Surrogate-model predictions

a film of Na(100) [Im-3m] on Pd2B(010) [Pnnm] was studied in ML-estimated r2SCAN+rVV10, where its ideal work of separation equals 1.78 J/m^2.